Estimated by a model fitted to DFT

At the ML-predicted HSE06 level, As on Ga's site next to interstitial N in wurtzite GaN shows a binding energy (positive if they attract) (Fermi level at mid-gap) of 0.81 eV.
According to ML-HSE06, a nearest-neighbor pair of gallium substituting for phosphorus and carbon substituting for phosphorus in zinc-blende InP (F-43m) has a binding energy (positive if they attract) (C_P(-1) + Ga_P(+1) → C_P–Ga_P(0)) of 0.66 eV.
At the estimated HSE06 level, a F_i interstitial next to a Ni interstitial in wurtzite BeO shows a stabilization energy of the pair in F_i(-1) + Ni_i(-2) → F_i–Ni_i(-3) of 0.05 eV.
At the ML-HSE06 level, Ba replacing a Hf atom next to a Mn atom at an interstitial site in monoclinic HfO2 shows a complex binding energy for total charge -3 of -0.07 eV.